A fitted model's guesses for possibly hypothetical materials (not calculations):

Calculations on LiCoP2O7 in #8 with ML-HSE06 yield a predicted VBM–CBM gap of 2.8 eV.
Calculations on CaSnSiS4 in #186 with ML-HSE06 yield a predicted VBM–CBM gap of 2.2 eV.
Calculations on Ba2Cu2SeTeF2 in #99 with ML-HSE06 yield a predicted VBM–CBM gap of 2.3 eV.
With ML-HSE06, we obtain for RbNpF6 in #148 a predicted VBM–CBM gap of 3.5 eV.
Calculations on Li2SeO3 in #2 with ML-HSE06 yield a predicted VBM–CBM gap of 5.7 eV.
Calculations on Li2EuF4 in I-4 with ML-HSE06 yield a predicted VBM–CBM gap of 3.1 eV.
With ML-HSE06, we obtain for Zr(TeO3)2 in #14 a predicted VBM–CBM gap of 4.9 eV.
Calculations on K2Na2Al3Si3O12 in #20 with ML-HSE06 yield a predicted VBM–CBM gap of 0.1 eV.
Calculations on Rb7Zr7Ag7SeS22 in #1 with ML-HSE06 yield a predicted VBM–CBM gap of 1.4 eV.
Calculations on V2WTe6 in #12 with ML-HSE06 yield a predicted VBM–CBM gap of 0.0 eV.
Calculations on AgH14C9N5O4 in P-1 with ML-HSE06 yield a predicted VBM–CBM gap of 4.0 eV.
With ML-HSE06, we obtain for Yb3Sb14Te2C3 in C2/c a predicted VBM–CBM gap of 0.0 eV.
With ML-HSE06, we obtain for BaCaMgSbP in #36 a predicted VBM–CBM gap of 1.2 eV.
With ML-GW (G0W0@r2SCAN), we obtain for Sr3Al7FeIr3O24 in #2 a predicted VBM–CBM gap of 1.4 eV.
Calculations on Li6SrHf2Zr2N8 in #166 with ML-HSE06 yield a predicted VBM–CBM gap of 2.1 eV.
With ML-HSE06, we obtain for Cs2Th(NO3)6 in #14 a predicted VBM–CBM gap of 5.6 eV.
Calculations on Zn8TiSi15O40 in #143 with ML-HSEsol yield a predicted VBM–CBM gap of 5.2 eV.
Calculations on ordered KScMnTe1.5Se1.5 in #7 with ML-HSE06 yield a predicted VBM–CBM gap of 1.9 eV.
Calculations on Se8O in #29 with ML-HSE06 yield a predicted VBM–CBM gap of 1.9 eV.
Calculations on NiAu2Sb6 in #162 with ML-HSE06 yield a predicted VBM–CBM gap of 0.0 eV.
Calculations on NdNb6Au2S18 in R-3 with ML-HSE06 with spin-orbit coupling (remark: 4f levels left out) yield a predicted VBM–CBM gap of 0.0 eV.
With ML-GW (G0W0@r2SCAN), we obtain for Na2GeIr2S6 in C2/m a predicted VBM–CBM gap of 2.6 eV.
Calculations on ordered Sr0.5Ca0.5Al2O4 in #44 with ML-HSE06 yield a predicted VBM–CBM gap of 6.2 eV.
Calculations on Sr2AgF6 in #64 with ML-HSE06 yield a predicted VBM–CBM gap of 3.2 eV.